A fitted model's guesses for possibly hypothetical materials

According to ML-HSE06 hybrid DFT, monoclinic K2YAcSe4 in P2/m has a predicted band-gap energy of 2.9 eV.
At the ML-HSE06 hybrid DFT level, Ba5Sr8CaIn12 in C2221 shows a predicted band-gap energy of 0.0 eV.
According to ML-HSEsol, hexagonal MgSi12C12 in P-6m2 has a predicted band-gap energy of 1.9 eV.
At the ML-HSE06 hybrid DFT level, Ba3Ca6Mg5ZnSi6O27 in P1 shows a predicted band-gap energy of 6.2 eV.
At the ML-HSE06 hybrid DFT level, trigonal BaHgPaCl6 in P-31c shows a predicted band-gap energy of 3.0 eV.
At the ML-DD-r2SCANH with spin-orbit coupling level, CsC4O3SF9 in P21 shows a predicted band-gap energy of 10.8 eV.
At the ML-HSE06 hybrid DFT level, monoclinic NaLaHf2O6 in P21/m shows a predicted band-gap energy of 5.8 eV.
At the ML-HSE06 hybrid DFT level, SrLaMgIn3Se5S3 in Pmc21 shows a predicted band-gap energy of 1.8 eV.